FeScO3 (space group Cm, no. 8) by ML-r2SCAN+U → highest longitudinal phonon frequency at gamma 709 cm-1
Ga2Zn2CaN4 (space group Cm, no. 8) by ML-DFT-r2SCAN → highest longitudinal phonon frequency at gamma 718 cm-1
W2SeO7 (space group Pmn2_1, no. 31) by ML-r2SCAN+rVV10 → highest longitudinal phonon frequency at gamma 1014 cm-1
CaSr2C6O6N6 (space group P-1, no. 2) by ML-DFT-r2SCAN → highest longitudinal phonon frequency at gamma 1731 cm-1
MoInZnF6 (space group P312, no. 149) by ML-r2SCAN+U → highest longitudinal phonon frequency at gamma 496 cm-1
Ba2Mg2TeSe3 (space group C2, no. 5) by ML-r2SCAN+rVV10 → highest longitudinal phonon frequency at gamma 329 cm-1
Ca23Hf4GeO32 (space group Cm) by ML-DFT-r2SCAN → highest longitudinal phonon frequency at gamma 643 cm-1
Mg4Se3S (space group Pmm2, no. 25) by ML-r2SCAN+rVV10 → highest longitudinal phonon frequency at gamma 382 cm-1
Y2CeLi3S6 (space group C2/m, no. 12) by ML-DFT-r2SCAN → highest longitudinal phonon frequency at gamma 367 cm-1
Cs3Rb21I8O8 (space group Pm-3m) by ML-DFT-r2SCAN → highest longitudinal phonon frequency at gamma 310 cm-1
FeAsF6 (space group P-1, no. 2) by ML-r2SCAN+U → highest longitudinal phonon frequency at gamma 639 cm-1
ZnTlAlSe4 (space group I-4, no. 82) by ML-r2SCAN+rVV10 → highest longitudinal phonon frequency at gamma 387 cm-1
InZn4VCaS8 (space group P2_1, no. 4) by ML-r2SCAN+rVV10 → highest longitudinal phonon frequency at gamma 399 cm-1
InScNaKO4 (space group P2_1/m, no. 11) by ML-DFT-r2SCAN → highest longitudinal phonon frequency at gamma 624 cm-1
MgY2BaO5 (space group I4_1/amd, no. 141) by ML-r2SCAN+rVV10 → highest longitudinal phonon frequency at gamma 719 cm-1
CuSr2AsO (space group P2_1/m, no. 11) by ML-r2SCAN+rVV10 → highest longitudinal phonon frequency at gamma 502 cm-1
Sm2K2SeS3 (space group I4_1/a, no. 88) by ML-r2SCAN+rVV10 → highest longitudinal phonon frequency at gamma 300 cm-1
Cu4Cr2VO8 (space group P2_1, no. 4) by ML-r2SCAN+U → highest longitudinal phonon frequency at gamma 769 cm-1
MgZrB2O6 (space group R-3, no. 148) by ML-DFT-r2SCAN → highest longitudinal phonon frequency at gamma 1406 cm-1
Al3InP4 (space group P-43m, no. 215) by ML-DFT-r2SCAN → highest longitudinal phonon frequency at gamma 472 cm-1
Si5Sn4Te3Se2 (space group R3, no. 146) by ML-r2SCAN+rVV10 → highest longitudinal phonon frequency at gamma 417 cm-1
ErCsTe2 (space group R-3m, no. 166) by ML-r2SCAN+rVV10 → highest longitudinal phonon frequency at gamma 159 cm-1
AgCaSF (space group P4/nmm, no. 129) by ML-DFT-r2SCAN → highest longitudinal phonon frequency at gamma 410 cm-1
Mn2K3SbO6 (space group C2/m, no. 12) by ML-r2SCAN+U → highest longitudinal phonon frequency at gamma 594 cm-1